Neural-network predictions for known or invented materials (not first-principles results).

Formula & Functional & Remark & Elastic modulus (E) [GPa] \\
\hline
amorphous 53.2SnO2·20.1Al2O3·9.7Ga2O3·16.9ZrO2 & ML-r2SCAN+rVV10 & a learned potential made the glass & 140 \\